Rough figures, taken from calculations and perturbed at random.

Our approximate r2SCAN+rVV10 with HSE06 band edges estimate of the hole barrier from the bottom layer into the top layer for a vertical platinum disulfide/HfSSe heterostructure of monolayers (remark: this method failed a lab check: barrier for holes) is 0.9 eV.
Checked the approximate HSE06 highest transition state energy for dopant hopping for In-vacancy-assisted migration of In-site Ga in bixbyite In<sub>2</sub>O<sub>3</sub> (triply negative) and got 1.52 eV.
In this work, the E<sub>m</sub> (3D) for interstitial P diffusion in rhombohedral LaAlO<sub>3</sub> (net charge +5) (remark: r2SCAN's barrier changed by +0.54 eV from the smaller supercell to the larger, so it may not be converged in the cell's size) at the approximate r²SCAN level is 1.6 eV.
If approximate HSE06 is used for Mn migration by the interstitial mechanism in La2O3 (P-3m1, hexagonal, charge +3, unpaired electrons: 4) (remark: The lowest form's or the saddle's largest moves, in the smaller cell and then in HSE06, add up to over 0.8 Å, so HSE06's value is less sure), the resulting E<sub>m</sub> in the (0 0 1) plane is 0.98 eV.
The approximate r²SCAN prediction for the unrelaxed work of separation of crystalline Mo<sub>3</sub>TaN<sub>4</sub>/a-HfO<sub>2</sub>, interfacial oxygen 4.5 nm⁻² (remark: a learned potential made the glass) is 4.44 J/m².
The approximate HSE06 with spin–orbit coupling number for the hole barrier from the first layer into the second layer of the germanium–AlAs<sub>1−x</sub>P<sub>x</sub> (x = 0.4375) heterointerface, pseudomorphic on Ge(110) is about 1.48 eV.
With exchange and correlation described by approximate HSE06, the E<sub>bind</sub> (neutral defects, isolated defects minus complex) for Ge-site B adjacent to the F interstitial in zinc-blende Si<sub>0.5</sub>Ge<sub>0.5</sub> (F-43m, modeled as an ordered alloy) (remark: B_Ge–F_i(0) can rearrange into a lower defect; B_Ge–F_i can rearrange into a lower defect; F_i can rearrange into a lower defect) is 1.3 eV.
Q: What is the approximate HSE06 energy for Ga-site substitution in the second GaSb atomic layer with respect to the main interfacial site for Mg incorporated on the Ga sublattice at the InAs-on-GaSb(001) interface (sheet concentration of 1.33×10¹⁴ atoms/cm²)? A: about 0.0 eV.
For the electron barrier from the first layer into the second layer for the Al<sub>x</sub>Ga<sub>1−x</sub>N (x = 0.4375)–Al<sub>x</sub>Ga<sub>1−x</sub>N (x = 0.6875) heterointerface, pseudomorphic on AlN(0001), the approximate HSE06 with spin–orbit coupling value is about 0.3 eV.
Question: For InSe on SnS2, what is the electron barrier from the bottom layer into the top layer in approximate r2SCAN+rVV10 with HSE06 band edges? Answer: 1.21 eV.
Density functional theory with approximate r2SCAN+rVV10 with HSE06 band edges puts the hole barrier from the film into the substrate for a film of P-43m copper tantalum telluride (100) on F-43m zinc selenide (110) at about 1.37 eV.
If you need the band offset shift (AlAs − GaAs) for Bi incorporated on the As sublattice at the AlAs-on-GaAs(001) interface (sheet concentration of 0.78×10¹⁴ atoms/cm²), approximate r²SCAN gives about 0.0 eV.
Approximate PBE0 | In-site Ga adjacent to In-site Ga in cubic In<sub>2</sub>O<sub>3</sub> | (+/0) defect level above the top of the valence band | 1.0 eV
For Se incorporated on the As sublattice at the In<sub>0.25</sub>Ga<sub>0.75</sub>As-on-GaAs(001) interface (sheet concentration of 1.56×10¹⁴ atoms/cm²), we find the approximate r²SCAN ΔE<sub>seg</sub> (In<sub>0.25</sub>Ga<sub>0.75</sub>As bulk → interface) to be 0.01 eV.
For reference, the approximate r2SCAN+rVV10 with HSE06 band edges n-type SBH for the indium (101)/indium tantalate (010) interface is about 1.77 eV.
We report the approximate HSE06 E<sub>bind</sub> (E<sub>F</sub> at the VBM, isolated defects minus complex) for Ga-site Zn adjacent to the Be interstitial in alpha-GaN as about 1.3 eV.
